Estimates, from a fitted model

Columns: ML-estimated band-gap energy [eV]; ML-estimated atomic volume [Å³ per atom]; ML-estimated thermal conductivity [W/(m K)]; ML-estimated bulk modulus B [GPa]; ML-estimated Debye temperature [K]
Sr2SeO6H2 4.79 13.0 1.28 55 340
FeTe0.84S0.16 0.51 21 2.17 36.6 200
Li2ZrTe0.25Se0.75O6 (R3) 3.96 10.7 2.98 113 560
Te0.83Se0.17 0.53 32 1.29 19.6 150
Bi3Se2N0.8Br0.2O11 3.53 15.1 0.92 49.7 230
ZnNa2GeS4 3.22 22 1.60 34.5 270
Y0.62Al0.38N 3.12 13.4 4.12 149 530
Ga0.4In0.6P0.76Sb0.24 1.28 25 5.6 70 300
KPrS1.84Se0.16 3.26 28 2.14 42.1 270
Ti0.92Gd0.08O2 3.28 11.0 3.37 185 620
C3Se3IO8 3.28 16.4 1.95 17.5 210
Cu2Mo3Se3.25Te0.75 0.71 18.9 1.78 78 240
MgBa2Br6 (P-3m1) 6.00 32 0.61 25.2 170
NaSrH3Pd 2.18 14.7 2.21 37.0 320
Bi2S0.7Se2.3 0.43 28 0.86 41.7 180
Te2.82Se0.18N2O14 3.40 14.3 3.04 30.6 280
InNaCs2Br6 3.53 34 0.57 18.2 150
As2S0.06Se2.94 1.89 26 1.13 18.1 180
Rb2S2Te2O11 4.00 15.9 1.06 29.4 240
Ba2GaO6Ta 4.32 13.2 4.15 164 440
SnAl2S4 2.68 22 1.41 30.1 290
InZnSbTe 0.99 31 4.07 47.0 210
SiHg2Se4 1.61 26 0.62 40.9 170
MoO0.9Se1.1 1.49 16.5 20.1 61 300